* copper(111) on a titanium monosilicide (210) substrate: ML-r2SCAN+rVV10 (remark: this method failed a lab check) ideal work of separation 3.00 J/m²
* ruthenium(0001) on a Ca-terminated calcium stannate (010) substrate: ML-r2SCAN+rVV10 (remark: this method failed a lab check) ideal work of separation 1.16 J/m²
* cobalt(0001) on a B-terminated ditantalum boride (001) substrate: ML-r2SCAN+rVV10 (remark: this method failed a lab check) ideal work of separation 4.74 J/m²
* rhenium(0001) on a zinc oxide (11−20) substrate: ML-r2SCAN+rVV10 (remark: this method failed a lab check) ideal work of separation 1.87 J/m²
* scandium trialuminide (111) on a Co-terminated cobalt monosilicide (111) substrate: ML-r2SCAN+rVV10 (remark: this method failed a lab check) ideal work of separation 2.94 J/m²
* iron(110) on an yttrium disilicate (110) substrate: ML-r2SCAN+rVV10 (remark: this method failed a lab check) ideal work of separation 1.27 J/m²
* Co(0001) on Ta2C(0001) (anti-CdI2 structure): ML-r2SCAN+rVV10 (remark: this method failed a lab check) ideal work of separation 5.37 J/m²
* thallium(0001) on a cobalt monosilicide (110) substrate: ML-r2SCAN+rVV10 (remark: this method failed a lab check) ideal work of separation 1.30 J/m²